Predictions of a model fitted to DFT for real and hypothetical materials (not first-principles results)

When Zn4Cu2Ca (I4/mmm, tetragonal) is calculated with ML-r²SCAN, the least unscreened plasma energy over polarisations is 5.4 eV.

When Sr3Pd7B2 (R-3) is calculated with ML-r²SCAN, the least unscreened plasma energy over polarisations is 2.3 eV.

When Bi2SnAgRb (C222, orthorhombic) is calculated with ML-r2SCAN+rVV10, the least unscreened plasma energy over polarisations is 0.9 eV.

When Zr3Ta2Ti4NbSi2N12 (Cm) is calculated with ML-r²SCAN, the least unscreened plasma energy over polarisations is 2.3 eV.

When NbZrTi (Imma) is calculated with ML-r²SCAN, the least unscreened plasma energy over polarisations is 3.0 eV.

When MgAs4Sn6 (I-42m) is calculated with ML-r²SCAN, the least unscreened plasma energy over polarisations is 1.5 eV.

We ran ML-r²SCAN on BaSr2Ca (Fm-3m) and found that its least unscreened plasma energy over polarisations is 1.8 eV.

When Zn3Au6Ca2 (R-3c, rhombohedral) is calculated with ML-r²SCAN, the least unscreened plasma energy over polarisations is 4.3 eV.